Values estimated by a neural network for known or invented materials (not first-principles results):

ML-r2SCAN+U+rVV10 gives F₂NiRe (space group #166) a log moment slope with log volume of 0.39. ML-r2SCAN predicts that Co₃Ir₃V₂ (space group #221) has a log moment slope with log volume of 3.32. ML-r2SCAN+U gives CoCuO₁₂V₄ (space group #1) a log moment slope with log volume of -0.03. ML-r2SCAN predicts that Co₄Hf₃Y₅Zn (space group #1) has a log moment slope with log volume of 4.04. ML-r2SCAN gives Cu₂ScZn₁₀ (space group #69) a log moment slope with log volume of 1.17. ML-r2SCAN+U gives FeLaNbO₆ (space group #149) a log moment slope with log volume of 0.19. ML-r2SCAN+U gives H₁₅Hg₂La₅Ni₆O₈V₄ (space group #187) a log moment slope with log volume of 0.91. ML-r2SCAN predicts that La₃Ni₈Os (space group #166) has a log moment slope with log volume of 4.34. ML-r2SCAN predicts that IrO₁₂Tl₃Y₄ (space group #2) has a log moment slope with log volume of 0.19. ML-r2SCAN+rVV10 gives C₈H₆I₂F₂CuN₄ (space group #14) a log moment slope with log volume of 0.04. ML-r2SCAN gives CoInNPd (space group #216) a log moment slope with log volume of 0.86. ML-r2SCAN predicts that CaCoP₂Pt (space group #186) has a log moment slope with log volume of 1.04. ML-r2SCAN+U gives Ni₂PbS₄ (space group #11) a log moment slope with log volume of 1.02. ML-r2SCAN gives AlMn₃Ti₄ (space group #123) a log moment slope with log volume of 5.25. ML-r2SCAN+U gives F₆NiOs (space group #148) a log moment slope with log volume of 0.04.